Estimated by a model fitted to DFT

1. bcc W(110)/C15 ScNi2(111) junction: surrogate r2SCAN+rVV10 work of separation 4.97 J/m²
2. F-43m AlP(111)B on Fm-3m RaF2(111): surrogate r2SCAN+rVV10 work of separation 1.03 J/m²
3. tetragonal Hf3Te2(001)/tetragonal HfO2(100) junction: surrogate r2SCAN+rVV10 (remark: this method failed a lab check: work of separation) work of separation 0.45 J/m²
4. V(110)/PtCoO2(11−20) interface: surrogate r2SCAN+rVV10 (remark: this method has passed no lab check, and failed one on pairs that react) work of separation 4.65 J/m²
5. rhombohedral Ni3S2(10-11)/bcc Na(110) junction: surrogate r2SCAN+rVV10 work of separation 1.27 J/m²
6. WC-type MoP(10-10)/wurtz-stannite Cu2HgSiSe4(010) junction: surrogate r2SCAN+rVV10 (remark: this method failed a lab check: work of separation) work of separation 0.86 J/m²
7. hexagonal CdS(11-20)/orthorhombic CaSO4(010) junction: surrogate r2SCAN+rVV10 work of separation 0.51 J/m²
8. monoclinic NbAs2(001)/orthorhombic GdAlO3(110) junction: surrogate r2SCAN+rVV10 (remark: this method failed a lab check: work of separation) work of separation 1.68 J/m²
9. trigonal HfTe2(0001)/antifluorite Ir2P(110) junction: surrogate r2SCAN+rVV10 work of separation 0.91 J/m²
10. bcc Nb(110)/tetragonal Hf3Ge2(100) junction: surrogate r2SCAN+rVV10 work of separation 3.6 J/m²
11. cubic KBr(110)/hexagonal BN(0001) junction: surrogate r2SCAN+rVV10 work of separation 0.23 J/m²
12. orthorhombic ZrGe2(010)/orthorhombic Bi2O2S(021) junction: surrogate r2SCAN+rVV10 (remark: this method failed a lab check: work of separation) work of separation 1.55 J/m²
13. P6/mmm YSi2(10-11) on P63/mmc Mg(10-10): surrogate r2SCAN+rVV10 work of separation 1.48 J/m²
14. orthorhombic CaCl2(110)/tetragonal Cu2CdSiTe4(001) junction: surrogate r2SCAN+rVV10 work of separation 0.31 J/m²
15. Al3Sc(111) on Sr-ended SrZrO3(010) (orthorhombic perovskite structure): surrogate r2SCAN+rVV10 (remark: this method failed a lab check: a work of adhesion's change between two substrates) work of separation 1.07 J/m²
16. Fm-3m VN(100) on I4/m Ti4O5(101): surrogate r2SCAN+rVV10 work of separation 2.91 J/m²
17. orthorhombic Ir2Si(100)/tetragonal SrWO4(001) junction: surrogate r2SCAN+rVV10 (remark: this method failed a lab check: work of separation) work of separation 0.97 J/m²
18. orthorhombic BaI2(100)/orthorhombic Ta3I7(001) junction: surrogate r2SCAN+rVV10 work of separation 0.27 J/m²
19. hexagonal Re(0001)/cubic PbSe(100) junction: surrogate r2SCAN+rVV10 (remark: this method failed a lab check: work of separation) work of separation 1.75 J/m²
20. tetragonal SrGa4(112)/cubic NaCl(100) junction: surrogate r2SCAN+rVV10 (remark: this method failed a lab check: work of separation) work of separation 0.31 J/m²
21. orthorhombic HfSi2(010)/rhombohedral Ti5Al2C3(0001) junction: surrogate r2SCAN+rVV10 work of separation 5.14 J/m²
22. cubic YSe(100)/cubic MgAl2O4(100) junction: surrogate r2SCAN+rVV10 (remark: this method failed a lab check: work of separation) work of separation 1.94 J/m²
23. antiperovskite Ti3InN(111)/hexagonal Ta3AlC2(0001) junction: surrogate r2SCAN+rVV10 work of separation 4.93 J/m²
24. CsCl-type NdCd(110)/L-Mg2NF(001) junction: surrogate r2SCAN+rVV10 (remark: this method failed a lab check: work of separation) work of separation 1.08 J/m²